# Values estimated by a neural network for materials that may not exist (not simulated directly)

Cr<sub>2</sub>Al<sub>3</sub>TiSiC<sub>2</sub> in No. 129 was studied in ML-r2SCAN, where its interband ε2 (1.5 eV) equals 20.

Within ML-r2SCAN, Al<sub>4</sub>Th<sub>2</sub>GeC in No. 164 is found to have an interband ε2 (1.5 eV) of 29.

Within ML-r2SCAN, Ca3Ru4P4 in Immm is found to have an interband ε2 (1.5 eV) of 19.

Au<sub>3</sub>RhIr<sub>12</sub>Zn<sub>15</sub>Y<sub>9</sub>La<sub>6</sub> in No. 123 was studied in ML-r2SCAN, where its interband ε2 (1.5 eV) equals 25.

Cd<sub>3</sub>AgCa<sub>2</sub>As<sub>4</sub> in No. 6 was studied in ML-r2SCAN, where its interband ε2 (1.5 eV) equals 4.5.

Within ML-r2SCAN, InSr in No. 123 is found to have an interband ε2 (1.5 eV) of 17.

Within ML-r2SCAN, LaIn<sub>2</sub>Ni<sub>3</sub>Sn<sub>3</sub>Sb<sub>3</sub>Ir<sub>3</sub> in No. 156 is found to have an interband ε2 (1.5 eV) of 20.

Zn<sub>8</sub>Al<sub>3</sub>MnTi<sub>3</sub> in No. 115 was studied in ML-r2SCAN, where its interband ε2 (1.5 eV) equals 24.

PdRh<sub>8</sub>La<sub>3</sub> in No. 166 was studied in ML-r2SCAN, where its interband ε2 (1.5 eV) equals 42.

Within ML-r2SCAN, YZr11 in I41/amd is found to have an interband ε2 (1.5 eV) of 26.

Within ML-r2SCAN, Y6Sc4Ga20Cu15Ag5 in R-3m is found to have an interband ε2 (1.5 eV) of 23.

Within ML-r2SCAN, Pd<sub>6</sub>Ir<sub>5</sub>TiYCa in No. 7 is found to have an interband ε2 (1.5 eV) of 35.

Within ML-r2SCAN, In<sub>2</sub>Ag<sub>4</sub>CuSr in No. 166 is found to have an interband ε2 (1.5 eV) of 16.

Zn<sub>3</sub>MgRh<sub>2</sub>Ge<sub>4</sub> in No. 115 was studied in ML-r2SCAN, where its interband ε2 (1.5 eV) equals 23.

Within ML-r2SCAN, GaPd<sub>3</sub>Ba<sub>2</sub>Sb<sub>4</sub> in No. 166 is found to have an interband ε2 (1.5 eV) of 13.

YZnAg<sub>2</sub> in No. 160 was studied in ML-r2SCAN, where its interband ε2 (1.5 eV) equals 15.

Al<sub>2</sub>Au<sub>4</sub>Mg in No. 194 was studied in ML-r2SCAN, where its interband ε2 (1.5 eV) equals 31.

Rh<sub>3</sub>SrN in No. 164 was studied in ML-r2SCAN, where its interband ε2 (1.5 eV) equals 22.

Within ML-r2SCAN, Ga<sub>5</sub>Au in No. 140 is found to have an interband ε2 (1.5 eV) of 64.

In<sub>3</sub>ZnMgSrF<sub>2</sub> in No. 139 was studied in ML-r2SCAN, where its interband ε2 (1.5 eV) equals 24.

Within ML-r2SCAN, W<sub>2</sub>Th in No. 160 is found to have an interband ε2 (1.5 eV) of 40.

GdAlGe2 in I4/mmm was studied in ML-r2SCAN, where its interband ε2 (1.5 eV) equals 21.

Pd<sub>2</sub>NiZnP<sub>2</sub> in No. 72 was studied in ML-r2SCAN, where its interband ε2 (1.5 eV) equals 17.

Within ML-r2SCAN, Cd<sub>5</sub>Ni<sub>6</sub>P in No. 71 is found to have an interband ε2 (1.5 eV) of 20.